Within ML-r²SCAN+rVV10, the I4/mmm Mn₂Au (110)/Fm3̄m Co₂MnAl (111) interface is found to have a contact potential difference V_CPD of 0.4 eV.
the I4̄2m V₃S (110)/I4/mcm Mo₅Si₃ (100) interface was studied in ML-r²SCAN+rVV10, where its contact potential difference V_CPD equals -0.6 eV.
Within ML-r²SCAN+rVV10, the I4₁md TaP (001)/Fm3̄m Au (111) interface is found to have a contact potential difference V_CPD of -0.7 eV.
Within ML-r²SCAN+rVV10, I4/mcm V5Si3(101) on P63/mmc Tm(0001) is found to have a contact potential difference V_CPD of 0.9 eV.
the I4/mmm In (110)/P6₃/mmc Co (101̄0) interface was studied in ML-r²SCAN+rVV10, where its contact potential difference V_CPD equals -0.7 eV.
the P6₃/mmc Ti (101̄1)/P6̄m2 WN (101̄2) interface was studied in ML-r²SCAN+rVV10, where its contact potential difference V_CPD equals -0.4 eV.
Within ML-r²SCAN+rVV10, the I4̄3m Pd₁₆S₇ (110)/I4₁md NbP (001) interface is found to have a contact potential difference V_CPD of 0.8 eV.
Within ML-r²SCAN+rVV10, the C2/c Cu₆Sn₅ (001)/P6₃/mmc Ta₂AlC (0001) interface, fit 2 is found to have a contact potential difference V_CPD of -0.6 eV.
Within ML-r²SCAN+rVV10, the P6̄m2 WN (0001)/R32 Ni₃Se₂ (101̄1) interface is found to have a contact potential difference V_CPD of 0.7 eV.
Within ML-r²SCAN+rVV10, the Fm3̄m Al (111)/P4̄2₁c Pd₄S (001) interface is found to have a contact potential difference V_CPD of -0.6 eV.
Within ML-r²SCAN+rVV10, the P6/mmm TiB₂ (101̄1)/Im3̄m W (110) interface is found to have a contact potential difference V_CPD of -0.4 eV.
Fm-3m ZrC(100) on P63/mcm Zr5Al3C(0001) was studied in ML-r²SCAN+rVV10, where its contact potential difference V_CPD equals 0.2 eV.
Within ML-r²SCAN+rVV10, the P6₃/mmc Tm (0001)/I4/mcm Co₂B (110) interface is found to have a contact potential difference V_CPD of -1.3 eV.
Within ML-r²SCAN+rVV10, the Fm3̄m Al (110)/Fd3̄m HfMo₂ (111) interface, fit 2 is found to have a contact potential difference V_CPD of -0.5 eV.
the Fd3̄m YRh₂ (111)/Pnma TiSi (110) interface was studied in ML-r²SCAN+rVV10, where its contact potential difference V_CPD equals -0.6 eV.
Within ML-r²SCAN+rVV10, the Pbcn FeAl₃Si₂ (100)/C2/m TaSb₂ (201̄) interface is found to have a contact potential difference V_CPD of -0.2 eV.
Within ML-r²SCAN+rVV10, the P3̄m1 TiSe₂ (0001)/Fm3̄m Cu (100) interface, fit 2 is found to have a contact potential difference V_CPD of 0.9 eV.
the P2₁/m MoTe₂ (001)/P6₃/mmc V₂AlC (101̄0) interface, fit 3 was studied in ML-r²SCAN+rVV10, where its contact potential difference V_CPD equals 0.4 eV.
Within ML-r²SCAN+rVV10, Pm-3m TbMg(100) on P21/m MoTe2(001) is found to have a contact potential difference V_CPD of -1.9 eV.
the I4₁/amd Sn (100)/Fm3̄m LaMg₃ (110) interface was studied in ML-r²SCAN+rVV10, where its contact potential difference V_CPD equals 0.4 eV.
Fm-3m Pt(111) on Fd-3m LaRh2(110), fit 2 was studied in ML-r²SCAN+rVV10, where its contact potential difference V_CPD equals 2.2 eV.
Within ML-r²SCAN+rVV10, the P4/mmm MnPt (101)/Fd3̄m LaRh₂ (111) interface is found to have a contact potential difference V_CPD of 1.9 eV.
Within ML-r²SCAN+rVV10, the Imm2 Cu₂GeTe₃ (101)/Fm3̄m LaS (100) interface is found to have a contact potential difference V_CPD of 2.6 eV.
the I4/mmm NbGa₃ (001)/P4₂/mnm TaO₂ (100) interface was studied in ML-r²SCAN+rVV10, where its contact potential difference V_CPD equals -0.1 eV.
Within ML-r²SCAN+rVV10, I4/mcm CuAl2(110) on P-3m1 Ta2C(0001), fit 4 is found to have a contact potential difference V_CPD of -0.5 eV.
the P3̄m1 Sb₂Te (0001)/P6/mmm YSi₂ (112̄0) interface was studied in ML-r²SCAN+rVV10, where its contact potential difference V_CPD equals 0.5 eV.
Pnma PtSi(011) on P63/mmc Mg(0001) was studied in ML-r²SCAN+rVV10, where its contact potential difference V_CPD equals 1.2 eV.
the Fm3̄m Cu (111)/Pm3̄m TaIr₃ (100) interface was studied in ML-r²SCAN+rVV10, where its contact potential difference V_CPD equals -0.2 eV.
Within ML-r²SCAN+rVV10, the P6₃/mmc TaS₂ (0001)/Pnma PtSi (100) interface is found to have a contact potential difference V_CPD of 1.1 eV.
Fm-3m LuS(100) on Fm-3m YSb(100) was studied in ML-r²SCAN+rVV10, where its contact potential difference V_CPD equals -1.7 eV.
the Pnma NiGe (101)/P4/mmm FePd (001) interface was studied in ML-r²SCAN+rVV10, where its contact potential difference V_CPD equals 0.4 eV.
the P6₃/mmc MnBi (101̄0)/Pm3̄m ScRh₃ (100) interface was studied in ML-r²SCAN+rVV10, where its contact potential difference V_CPD equals -0.4 eV.